Learned estimates of DFT results.

double-layer AuBiP2S6 / ML-r2SCAN+rVV10 (remark: this method failed a lab check) / work of separation 0.268 J/m²